Estimates for ideal, clean interfaces

According to ML-estimated r2SCAN+rVV10, C2/m Zn2V2O7(110) on R-3c RhF3(01-12) has a work of separation per unit area of 1.2 J m-2.
According to ML-estimated r2SCAN+rVV10, a cubic PbS(111)/trigonal HfS2(0001) junction has a work of separation per unit area of 0.2 J m-2.
According to ML-estimated r2SCAN+rVV10, Fd-3m Ti2C(100) on Fm-3m HfN(100) has a work of separation per unit area of 4.5 J m-2.
According to ML-estimated r2SCAN+rVV10, an orthorhombic PtSi(100)/cubic Nb3Ge(100) junction has a work of separation per unit area of 3.8 J m-2.
At the ML-estimated r2SCAN+rVV10 level, a wurtzite-derived Zn2PN3(100)/β-TeO3(01-12) junction shows a work of separation per unit area of 2.5 J m-2.
At the ML-estimated r2SCAN+rVV10 level, a cubic NbC(100)/TiSi2(021) (Cmcm) junction shows a work of separation per unit area of 1.7 J m-2.
According to ML-estimated r2SCAN+rVV10, a cubic MgPd(111)/cubic Laves phase YRh2(100) junction has a work of separation per unit area of 2.9 J m-2.
According to ML-estimated r2SCAN+rVV10, a trigonal CaCd2Sb2(0001)/trigonal SiO2(10-10) junction has a work of separation per unit area of 1.2 J m-2.